At the ML-HSE06 level, B3 Nb1 O6 [No. 6] shows a high-frequency relative permittivity of 3.57.
At the ML-HSE06 level, Ga2 Se4 Zn1 [No. 61] shows a high-frequency relative permittivity of 6.42.